Compound	Symmetry	Theory	Mean linear thermal expansion at 300 K by r2SCAN [10⁻⁶/K]
Au4Zn4Be3Ca	Pmm2	ML-r²SCAN, quasi-harmonic to first order	15.4
Ca3NTe	Pm-3m	ML-r²SCAN, quasi-harmonic to first order	17.1